These calculated values have been blurred a little, so none is exact

At the approximate HSE06 level, interstitial Cu beside Zn on the Al site in sapphire (Al2O3) (remark: Zn_Al–Cu_i can rearrange into a lower defect) shows a binding energy (positive if they attract) (Fermi level at mid-gap) of 0.56 eV.
At the approximate HSE06 level, Al occupying one Zr site paired with Ga occupying one Hf site at nearest-neighbour distance in HfZrO4 (Pc) (an ordered alloy) (remark: the host may rearrange around Al_Zr–Ga_Hf(+1); the host may rearrange around Al_Zr–Ga_Hf(0)) shows a transition level above valence band (+1/0) of 0.64 eV.